cubic NaWO₃, migration of the oxygen vacancy, path: the easiest; ML-r2SCAN+U on a learned potential's paths; barrier height for migration 1.77 eV
tetragonal Ca₃Fe₂O₆ (No. 139), Feᵢ migration, ion charge: 2, path: the easiest; ML-HSE06 on a learned potential's paths; barrier height for migration 1.07 eV
orthorhombic LaRhO₃, migration of the oxygen vacancy, ion charge: -2, path: the easiest; ML-r2SCAN on a learned potential's paths; barrier height for migration 1.19 eV
Zn4Te3Se (P-43m), Zn migration by the vacancy mechanism, charge: 2, path: the easiest; ML-r2SCAN+rVV10 on a learned potential's paths; barrier height for migration 1.13 eV
orthorhombic HfGe (No. 62), migration of the germanium vacancy, path: the easiest; ML-r2SCAN on a learned potential's paths; barrier height for migration 0.71 eV
orthorhombic CaSb₂O₆ (No. 62), migration of the calcium vacancy, ion charge: 2, path: the easiest; ML-r2SCAN on a learned potential's paths; barrier height for migration 3.26 eV
rhombohedral Pb₂Ag₂CdO₂Se₂ (No. 146), Agᵢ migration, ion charge: 1, path: the easiest; ML-r2SCAN on a learned potential's paths; barrier height for migration 0.09 eV
triclinic Ca₂RuO₅ (No. 2), migration of the ruthenium vacancy, ion charge: 1, path: the easiest; ML-r2SCAN on a learned potential's paths; barrier height for migration 2.07 eV
cubic Li₃VO₄ (No. 217), migration of the lithium vacancy, ion charge: 1, path: the easiest; ML-HSE06 on a learned potential's paths; barrier height for migration 0.49 eV
Rh5B3 (I4/mcm), Rh migration by the vacancy mechanism, path: the easiest; ML-r2SCAN on a learned potential's paths; barrier height for migration 1.68 eV
tetragonal Sr₂CrO₃Cl (No. 129), migration of the strontium vacancy, ion charge: 2, path: the easiest; ML-r2SCAN on a learned potential's paths; barrier height for migration 1.91 eV
cubic Mo₃VC₄ (No. 221), migration of the carbon vacancy, path: the easiest; ML-r2SCAN on a learned potential's paths; barrier height for migration 2.11 eV
rhombohedral Al₃CrO₆ (No. 148), migration of the chromium vacancy, ion charge: 3, path: the easiest; ML-HSE06 on a learned potential's paths; barrier height for migration 3.46 eV
monoclinic Cu₈Si₃Ge (No. 8), Cuᵢ migration, path: the easiest; ML-r2SCAN on a learned potential's paths; barrier height for migration 0.16 eV
rhombohedral Ni₄Ta₂O₉ (No. 166), migration of the nickel vacancy, ion charge: 2, path: the easiest; ML-r2SCAN on a learned potential's paths; barrier height for migration 1.56 eV
CdBeS2 (Pmc21), Be migration by the vacancy mechanism, charge: 2, path: the easiest; ML-r2SCAN on a learned potential's paths; barrier height for migration 1.38 eV